All values below are estimates from a machine-learned model of what the named method would give, not calculations or measurements. Some random noise has been added.

Q: What is the ML-predicted r2SCAN+rVV10 relaxed work of separation (impurity left on the energetically preferred surface) for the Ni(111)/rock salt-type ZrN(110) boundary decorated with 1/3 ML of Mg (remark: this method has passed no lab check, and failed one on pairs that react)? A: 3.2 J/m².
The neutral binding energy (referenced to the two isolated neutral defects, positive if pairing is favoured) that ML-predicted HSE06 assigns to Mo on the Ge sublattice adjacent to one Li atom in an interstitial position in GeO2 (P3121) is about 3.75 eV.
Evaluating the pair binding energy for the nearest-neighbour configuration of the F_i defect and an interstitial Al atom in Ga2O3 (remark: all defects neutral) with ML-predicted HSE06 gives about 4.5 eV.
Checked the ML-predicted r2SCAN segregation energy per dopant atom for the Ag interstitial at the junction of GdSi2 and Si(110) (remark: an idealized interface) and got about -3.0 eV.
Based on ML-predicted r2SCAN, the film-substrate work of separation (including relaxation, with the impurity remaining on the surface where it is more stable) for the Cr(110)/rock salt-type LiCl(001) interface with an amount of N equivalent to 0.79 ML (remark: not checked against measurements) is estimated at 0.1 J/m².
For a system consisting of the interface between Pt(001) and monoclinic tungsten trioxide-type WO3(010) containing H at a dose of 7.2e14 cm^-2 (remark: not checked against measurements), the ML-predicted r2SCAN relaxed separation work is 0.2 J/m².
What does ML-predicted r2SCAN give for the interface segregation energy (referenced to the dopant inside the semiconductor, negative if the best interface site attracts it) of substitutional Ga on the Ge site at the buried interface of TiAl3-covered Ge(111) (remark: an idealized interface)? -0.8 eV.
With the ML-predicted r2SCAN functional, the interfacial segregation energy for an extra Pd atom between lattice sites at an interface site in the Mo3Si (A15)/Si(110) stack (remark: an idealized interface) works out to about -2.2 eV.
Modelling a cluster of one P and three N substituted next to a vacancy in germanium with ML-predicted HSE06, one finds that the total neutral-cluster binding energy is 7.3 eV.
The ML-predicted HSE06 prediction for the neutral-state binding energy of the first-neighbour pair formed by a single Si atom replacing S and substitutional Cd on the Zn site in zinc-blende ZnS is 0.69 eV.
For B on the Ge sublattice at the boundary between Ge(110) and a film of V3Ge (remark: an idealized interface), the segregation energy (negative when the best interface site is more stable than a site inside the semiconductor) at the ML-predicted r2SCAN level of theory is -0.25 eV.
Next is the nearest-neighbour configuration of a vacancy left by a missing O atom and an extra Al atom between lattice sites in LaAlO3 (R-3c), where ML-predicted HSE06 puts the complex binding energy (sum of the two neutral formation energies minus that of the neutral pair) at about 1.6 eV.
Within ML-predicted r2SCAN, the interfacial work of separation (both surfaces relaxed, impurity retained by the one that binds it more strongly) for an interface holding 7.7 atoms of O per square nanometre between Ba(110) and Zr-ended aluminium diboride-type ZrB2(0001) (remark: not checked against measurements) comes to about 1.54 J/m².
Turning to an overlayer of Nb(110) on Ta2C(0001) (anti-CdI2 structure) with Cl at a dose of 8.4e14 cm^-2 at the buried interface (remark: not checked against measurements), the ML-predicted r2SCAN interfacial work of separation (both surfaces relaxed, impurity retained by the one that binds it more strongly) amounts to 0.37 J/m2.
The entry for the Co_i defect at the interface of La3In on Si(001) (remark: an idealized interface) records the ML-predicted r2SCAN segregation energy (dopant energy at the best interface site minus that inside the semiconductor) as -1.68 eV.
